Machine-learning estimates, not calculations

Q: What does ML-estimated HSE06 give for As on C's site next to Bi on C's site in diamond?
A: The binding energy of the pair in charge state -1 is 0.87 eV.

Q: What does estimated HSE06 give for a nearest-neighbor pair of substitutional N on the Al sublattice and Be at an Al site in wurtzite AlN?
A: The charge-conserving binding energy for Be_Al(-1) + N_Al(-3) → Be_Al–N_Al(-4) is -0.94 eV.

Q: What does estimated HSE06 give for the first-neighbour pair formed by a vacancy on the B sublattice and an extra Li atom between lattice sites in cubic BAs?
A: The Fermi-level-dependent binding energy at mid-gap is 1.98 eV.

Q: What does ML-estimated HSE06 give for the Ge-on-Zr substitution immediately neighbouring the Si_O substitutional defect in monoclinic ZrO2?
A: The charge-conserving binding energy for Ge_Zr(0) + Si_O(0) → Ge_Zr–Si_O(0) is 2.3 eV.

Task: estimate the ML-predicted HSE06 result for a nearest-neighbor pair of an extra, interstitial carbon atom and nitrogen at an oxygen site in alpha-Al2O3.
Answer: binding energy (positive if they attract) (N_O(-1) + C_i(+1) → N_O–C_i(0)) 2.02 eV

Q: What does ML-predicted HSE06 give for Te in place of one O atom next to a Cu interstitial in bixbyite In2O3 (space group Ia-3)?
A: The fixed-charge binding energy for Te_O(+6) + Cu_i(+2) → Te_O–Cu_i(+8) is -2.8 eV.

Q: What does estimated HSE06 give for Sr on Ge's site next to interstitial Cu in quartz-type GeO2?
A: The binding energy in the neutral charge state is 5.19 eV.

Task: estimate the ML-HSE06 result for substitutional C on the O site immediately neighbouring Zn on the Hf sublattice in HfZrO4 (space group Pc) (an ordered alloy).
Answer: charge-neutral pair binding energy 6.19 eV

Q: What does ML-HSE06 give for Sb occupying one C site immediately neighbouring H at a site normally held by Si in 4H-SiC (space group P63mc)?
A: The binding energy of the complex formed via H_Si(0) + Sb_C(+2) → H_Si–Sb_C(+2) is 3.77 eV.

Q: What does ML-HSE06 give for the nearest-neighbour configuration of Mo on the Hf sublattice and substitutional K on the Hf site in ferroelectric orthorhombic HfO2?
A: The binding energy of the complex formed via K_Hf(-3) + Mo_Hf(-4) → K_Hf–Mo_Hf(-7) is -1.26 eV.

Task: estimate the ML-estimated HSE06 result for La occupying one B site directly beside a single S atom replacing N in cubic BN.
Answer: association energy for La_B(0) + S_N(+1) → La_B–S_N(+1) -0.16 eV

Q: What does ML-estimated HSE06 give for the Ge_Ga-W_Ga pair in wurtzite GaN?
A: The binding energy, neutral complex from neutral partners is 0.05 eV.